{"formula": "hexagonal Pd₆Sn₂Ge", "sg": "#189", "xc": "ML-DFT (r2SCAN)", "resistivity ρ at 300 K [μΩ-cm]": 13.9}
{"formula": "orthorhombic DyVB₄", "sg": "#55", "xc": "ML-DFT (r2SCAN)", "resistivity ρ at 300 K [μΩ-cm]": 40.9}
{"formula": "hexagonal Mn₂AlRu", "sg": "#194", "xc": "ML-PBEsol+SOC", "resistivity ρ at 300 K [μΩ-cm]": 67}
{"formula": "D03-ordered Fe₃Al", "xc": "ML-DFT (PBEsol)", "resistivity ρ at 300 K [μΩ-cm]": 16.4}
{"formula": "IrSn2", "sg": "I4/mmm", "xc": "ML-DFT (PBEsol)", "resistivity ρ at 300 K [μΩ-cm]": 17.4}
{"formula": "monoclinic CaMg₉Al₃", "sg": "#12", "xc": "ML-PBEsol+SOC", "resistivity ρ at 300 K [μΩ-cm]": 13.7}
{"formula": "Pd5GaBi", "sg": "P4/mmm", "xc": "ML-DFT (r2SCAN)", "resistivity ρ at 300 K [μΩ-cm]": 13.9}
{"formula": "orthorhombic Lu₂Fe₆Cu₆Si₅Pt₃", "sg": "#71", "xc": "ML-DFT (r2SCAN)", "resistivity ρ at 300 K [μΩ-cm]": 64}